Surrogate-model predictions

Fe at an interstitial site neighboring Zr at the Si position in alpha-quartz silicon(IV) oxide was studied in estimated DFT-HSE06 (remark: shallow levels aren't counted), where its (−/2−) level's depth below the conduction band minimum equals 0.1 eV.
Within estimated DFT-HSE06, Be at an interstitial site neighboring Na at the Al position in alpha-aluminum(III) oxide in R-3c (remark: shallow levels aren't counted) is found to have a (0/2−) level relative to the valence band maximum of 6.94 eV.
Within ML-DFT-HSE06, Na at an interstitial site neighboring Ba at the Ga position in wurtzite gallium mononitride is found to have a binding energy of the complex (energy released on pairing) for p-type limit, EF = Ev of -0.19 eV.
Within ML-DFT-HSE06, Cu at an interstitial site neighboring B at the C position in 3C-carborundum in F-43m (remark: shallow levels aren't counted) is found to have a (+/0) level relative to the valence band maximum of 0.31 eV.
Ta at the Ge position neighboring F at the O position in alpha-quartz germanium(IV) oxide was studied in surrogate DFT-HSE06, where its binding energy of the complex (energy released on pairing) for n-type limit, EF = Ec equals 1.14 eV.
N at the O position neighboring Al at the Ga position in β-gallium sesquioxide in C2/m was studied in ML-predicted DFT-HSE06 (remark: shallow levels aren't counted), where its (0/−) level relative to the valence band maximum equals 2.51 eV.
Na at an interstitial site neighboring S at the Sb position in zincblende gallium(III) antimonide in F-43m was studied in surrogate DFT-HSE06, where its binding energy of the complex (energy released on pairing) for neutral defects equals 0.52 eV.
Within surrogate DFT-HSE06, Cr at an interstitial site neighboring Ti at the Al position in wurtzite aluminium nitride (remark: shallow levels aren't counted) is found to have a (3+/2+) level relative to the valence band maximum of 1.09 eV.
Within ML-predicted DFT-r2SCAN, diffusion of La-site Ni via La vacancies in lanthanum sesquioxide in P-3m1 (hexagonal, -2 charge state) is found to have a migration barrier of 1.9 eV.
O at the N position neighboring Li at the B position in c-boron nitride was studied in surrogate DFT-HSE06 (remark: shallow levels aren't counted), where its (0/−) level relative to the valence band maximum equals 1.01 eV.
Within estimated DFT-HSE06, Ni at the Sn position neighboring Ca at the Sn position in rutile tin(IV) oxide in P42/mnm (remark: shallow levels aren't counted) is found to have a (+/0) level relative to the valence band maximum of 0.35 eV.
Within ML-estimated DFT-HSE06, K at an interstitial site neighboring Y at the Hf position in hafnium zirconate in Pc (atomically ordered alloy) (remark: shallow levels aren't counted) is found to have a (+/0) level's depth below the conduction band minimum of 5.09 eV.